Estimated by a model fitted to DFT

compound; space group; case; method; remark; result
TiN; Fm-3m, #225; vacancy-mediated B diffusion on the N sublattice, rock-salt; ML-predicted r2SCAN meta-GGA; -; migration barrier 3.95 eV
wurtzite ZnO; P6_3mc, #186; Fe_i–Al_Zn; estimated HSE06 hybrid DFT; shallow levels aren't counted; trap level Et − Ev (+/2+) 1.94 eV
ZrSiO4; I41/amd; Pd migration by the interstitial mechanism, zircon-type, charge 0; ML-HSE06 hybrid DFT; -; migration barrier 0.09 eV
rutile GeO2; P42/mnm; Sr on Ge's site next to W on Ge's site; estimated HSE06 hybrid DFT; -; binding energy (Sr_Ge^{-} + W_Ge^{2+} ⇌ (Sr_Ge–W_Ge)^{+}, isolated defects minus complex) 1.4 eV
cubic BN; -; Ta_B–O_N; ML-predicted HSE06 hybrid DFT; shallow levels aren't counted; trap level Et − Ev (-/0) 4.9 eV
baddeleyite-type HfO2; -; Be_i–Si_Hf; ML-estimated HSE06 hybrid DFT; -; binding energy (neutral defects, isolated defects minus complex) 2.04 eV
zinc-blende InP; -; Si_In–N_P; ML-predicted HSE06 hybrid DFT; -; binding energy (neutral defects, isolated defects minus complex) -0.09 eV
diamond-cubic Ge; Fd-3m; Te on Ge's site next to Te on Ge's site; ML-predicted HSE06 hybrid DFT; -; binding energy (Te_Ge^{2+} + Te_Ge^{2+} + 2 e⁻ ⇌ (Te_Ge–Te_Ge)^{2+}, isolated defects minus complex) -0.13 eV
WS2; P6_3/mmc, #194; Hf_i migration, bulk 2H, q=+2; surrogate r2SCAN meta-GGA; -; migration barrier 1.6 eV
C; Fd-3m, #227; Na_i–Li_i; estimated HSE06 hybrid DFT; shallow levels aren't counted; trap level Et − Ev (+/2+) 2.96 eV
ordered Hf0.5Zr0.5O2; Pc, #7; W_Zr–C_Zr, alloy with ordered site occupancy; ML-predicted HSE06 hybrid DFT; -; binding energy (C_Zr^{2-} + W_Zr^{0} ⇌ (C_Zr–W_Zr)^{2-}, isolated defects minus complex) 0.64 eV
wurtzite BeO; P6_3mc, #186; Na_Be–Ga_Be; ML-predicted HSE06 hybrid DFT; -; binding energy (neutral defects, isolated defects minus complex) 7.39 eV
wurtzite GaN; P6_3mc, #186; Cl_i–Lu_Ga; ML-estimated HSE06 hybrid DFT; shallow levels aren't counted; trap level Et − Ev (-/0) 2.46 eV
molybdenite (MoS2); P6_3/mmc, #194; Cu_i–Se_S; ML-predicted HSE06 hybrid DFT; -; binding energy (Se_S^{0} + Cu_i^{0} ⇌ (Se_S–Cu_i)^{0}, isolated defects minus complex) 0 eV
alpha-SnO; P4/nmm; Ga on Sn's site next to La on Sn's site; estimated HSE06 hybrid DFT; -; binding energy (Ga_Sn^{-} + La_Sn^{+} ⇌ (Ga_Sn–La_Sn)^{0}, isolated defects minus complex) 0.44 eV
Ir; Fm-3m, #225; vacancy-mediated O diffusion on the Ir sublattice, fcc; estimated r2SCAN meta-GGA; -; migration barrier 1.53 eV
TiO2; I41/amd; In migration by the interstitial mechanism, anatase, charge +1; ML-HSE06 hybrid DFT; -; migration barrier 0.86 eV
rhombohedral LaAlO3; R-3c, #167; Zn_La–As_Al; surrogate HSE06 hybrid DFT; -; binding energy (As_Al^{2+} + Zn_La^{0} ⇌ (As_Al–Zn_La)^{2+}, isolated defects minus complex) 0.35 eV
3C-SiC; F-43m, #216; Zn_Si–Zn_Si; ML-predicted HSE06 hybrid DFT; -; binding energy (Zn_Si^{-} + Zn_Si^{-} ⇌ (Zn_Si–Zn_Si)^{2-}, isolated defects minus complex) -0.14 eV
sinoite (Si2N2O); -; V_N–Ca_Si; surrogate HSE06 hybrid DFT; shallow levels aren't counted; trap level Et − Ev (+/2+) 0.62 eV
monoclinic ZrO2; -; N_i–N_O; surrogate HSE06 hybrid DFT; -; binding energy (N_O^{-} + N_i^{2-} ⇌ (N_O–N_i)^{3-}, isolated defects minus complex) -0.41 eV
monoclinic Ga2O3; -; Na_i–Mo_Ga; ML-predicted HSE06 hybrid DFT; -; binding energy (Mo_Ga^{2+} + Na_i^{+} ⇌ (Mo_Ga–Na_i)^{3+}, isolated defects minus complex) -0.7 eV
CuAu-I ordered In0.5Ga0.5As; P-4m2, #115; V_In–Ta_In, alloy with ordered site occupancy; surrogate HSE06 hybrid DFT; -; binding energy (Ta_In^{2+} + V_In^{-} ⇌ (Ta_In–V_In)^{+}, isolated defects minus complex) 0.79 eV
wurtzite AlN; P63mc; Ga on Al's site next to Ni on Al's site; ML-predicted HSE06 hybrid DFT; shallow levels aren't counted; trap depth Ec − Et (2-/-) 0.51 eV
zinc-blende GaAs; -; Hf_Ga–Ga_As; surrogate HSE06 hybrid DFT; -; binding energy (Ga_As^{2-} + Hf_Ga^{+} ⇌ (Ga_As–Hf_Ga)^{-}, isolated defects minus complex) 0.91 eV
Co; P6_3/mmc, #194; vacancy-mediated F diffusion on the Co sublattice, hcp; ML-predicted r2SCAN meta-GGA; -; migration barrier 0.78 eV
cassiterite (SnO2); -; Sn_i–La_Sn; ML-predicted HSE06 hybrid DFT; shallow levels aren't counted; trap level Et − Ev (+/3+) 2.51 eV
hexagonal La2O3; P-3m1, #164; Ni_i–Hf_La; ML-estimated HSE06 hybrid DFT; -; binding energy (Hf_La^{+} + Ni_i^{2+} ⇌ (Hf_La–Ni_i)^{3+}, isolated defects minus complex) 0.29 eV
beta-Si3N4; P6_3/m, #176; Si_i–Y_Si; ML-predicted HSE06 hybrid DFT; -; binding energy (Y_Si^{0} + Si_i^{2+} ⇌ (Y_Si–Si_i)^{2+}, isolated defects minus complex) 1.28 eV
bixbyite In2O3; -; Ti_In–As_In; estimated HSE06 hybrid DFT; -; binding energy (Fermi level at the host's own trapped hole's level, isolated defects minus complex) -0.34 eV
diamond cubic Si; Fd-3m; Au on Si's site next to O on Si's site; surrogate HSE06 hybrid DFT; shallow levels aren't counted; trap level Et − Ev (0/+) 0.52 eV
zinc-blende Si0.5Ge0.5; F-43m, #216; Cr_i–S_Si, alloy with ordered site occupancy; ML-estimated HSE06 hybrid DFT; -; binding energy (S_Si^{+} + Cr_i^{+} ⇌ (S_Si–Cr_i)^{2+}, isolated defects minus complex) 0.46 eV